Estimates, from a fitted model

# ML-estimated thermal conductivity [W/(m K)]; ML-estimated Debye temperature [K]
Tl$_2$Ag$_3$S$_4$ | 1.37 148
CaCu(OH)$_4$·H$_2$O | 2.59 471
YCr$_2$As$_5$ | 3.53 335
B2HoPd2 | 20.2 294
AgLaTi2O6 | 1.51 465
CsNa$_2$Cl$_3$ (#62) | 1.06 221
Na2AgP (Cmcm) | 1.60 260
Sc0.1Lu0.9Bi | 3.68 181